Formula & Symmetry & System & Method & Electron effective mass m* [m0] \\
\hline
monoclinic ZnCo$_{3}$O(PO$_{4}$)$_{3}$ & P2$_{1}$/m & - & ML-r2SCAN+U & 12 \\
orthorhombic BiSbTe & Pnma & - & ML-r2SCAN+rVV10 & 0.18 \\
hexagonal Na$_{3}$Ba$_{2}$B$_{6}$O$_{12}$F & P6$_{3}$/m & - & ML-r²SCAN & 0.6 \\
CH6Si2O3 & Pbcn & - & ML-r2SCAN+rVV10 & 0.9 \\
trigonal MnGeTeO$_{6}$ & P312 & - & ML-r2SCAN+U & 0.4 \\
triclinic C$_{38}$H$_{30}$Ge$_{2}$O$_{2}$Pd & P$\bar{1}$ & - & ML-r2SCAN+rVV10 & 10 \\
cubic Cs$_{6}$BSb$_{3}$ & P4$_{3}$32 & - & ML-r2SCAN+rVV10 & 0.8 \\
tetragonal K$_{3}$B$_{5}$O$_{8}$(OH)$_{2}$ & I4/mcm & - & ML-r²SCAN & 0.6 \\
monoclinic CsAgCoCl$_{4}$ & P2$_{1}$/m & - & ML-r2SCAN+U+rVV10 & 21 \\
tetragonal ordered Mg$_{0.5}$Cd$_{0.5}$SiP$_{2}$ & I$\bar{4}$ & - & ML-HSE06 with spin-orbit coupling where it matters, over all directions & 0.4 \\
LaMg2MnP3 & P63/mmc & - & ML-r²SCAN & 0.7 \\
C16H20AuN4NaO4S6 & P-1 & - & ML-r2SCAN+rVV10 & 5 \\
triclinic Cs$_{3}$BiO$_{4}$ & P$\bar{1}$ & - & ML-r²SCAN & 0.7 \\
LaSc3O6 & Cmm2 & carriers: electrons & ML-HSE06 with spin-orbit coupling where it matters, over all directions & 1.2 \\
triclinic C$_{14}$H$_{19}$NO$_{4}$ & P$\bar{1}$ & - & ML-r2SCAN+rVV10 & 8 \\
double perovskite Sr$_{2}$InSbO$_{6}$ & - & - & ML-r²SCAN & 0.4 \\
triclinic C$_{18}$H$_{15}$F$_{6}$NO$_{5}$ & P1 & - & ML-r2SCAN+rVV10 & 10 \\
monoclinic Rb$_{2}$IrPtF$_{9}$ & C2 & - & ML-r²SCAN & 6 \\
tetragonal Rb$_{2}$KSr$_{2}$F$_{7}$ & I4/mmm & - & ML-r²SCAN & 0.6 \\
monoclinic K$_{3}$Bi$_{2}$Cl$_{9}$ & C2/m & - & ML-r2SCAN+rVV10 & 1.0 \\
orthorhombic CsAgPaS$_{3}$ & Cmcm & - & ML-r2SCAN+rVV10 & 7 \\
triclinic Ag$_{7}$Te$_{6}$F$_{31}$ & P1 & - & ML-r²SCAN & 4 \\
tetragonal HfOTe & I4/m & - & ML-r2SCAN+rVV10 & 1.1 \\
BeInAlS4 & Cmcm & - & ML-r²SCAN & 0.4 \\
monoclinic GdAlSe$_{2}$ & Pm & - & ML-r²SCAN & 0.6 \\
monoclinic K$_{3}$Na$_{2}$CsTeO$_{6}$ & Cc & - & ML-r²SCAN & 0.5 \\
monoclinic LuPSeS$_{3}$ & P2$_{1}$/m & - & ML-r2SCAN+rVV10 & 0.7 \\
TlY3F10 & Fm-3m & - & ML-r²SCAN & 1.5 \\
monoclinic CuPd$_{3}$F$_{9}$ & Cc & - & ML-r²SCAN & 14 \\
monoclinic Zn$_{2}$MnO$_{3}$ & Cc & - & ML-r²SCAN & 0.24 \\
triclinic Pa$_{2}$CrInSb$_{2}$Pt$_{2}$O$_{16}$ & P$\bar{1}$ & - & ML-r²SCAN & 4 \\
monoclinic NaCa$_{2}$(SeO$_{4}$)$_{2}$(OH)·H$_{2}$O & Cm & - & ML-r2SCAN+U & 0.6 \\